Estimated by a model fitted to DFT

Formula & Functional & Remark & Work of separation [J/m²] \\
\hline
orthorhombic HfSi(210) grown on orthorhombic K$_{2}$S$_{3}$(010) & ML-predicted r2SCAN+rVV10 & this method failed a lab check: work of separation & 1.9 \\
hexagonal NiSb(0001) grown on orthorhombic NiB(111) & ML-predicted r2SCAN+rVV10 & - & 3.3 \\
P63/mmc Lu(0001) on I4/mmm Ba4As2O(101) & ML-predicted r2SCAN+rVV10 & this method failed a lab check: work of separation & 1.2 \\
hexagonal Ru(10$\bar{1}$1) grown on cubic AuZn(100) & ML-predicted r2SCAN+rVV10 & - & 3.8 \\
orthorhombic Ti$_{2}$Se(010) grown on cubic TiN(100) & ML-predicted r2SCAN+rVV10 & - & 1.9 \\
P63/mmc Sm(0001) on Pbcn V2C(111) & ML-predicted r2SCAN+rVV10 & - & 3.3 \\
monoclinic Nb$_{2}$Se(001) grown on hexagonal CdS(10$\bar{1}$0) & ML-predicted r2SCAN+rVV10 & this method failed a lab check: work of separation & 0.9 \\
C2/m TiO(20-1) on I4/mmm Ba3In2O6(001) & ML-predicted r2SCAN+rVV10 & this method failed a lab check: work of separation & 1.6 \\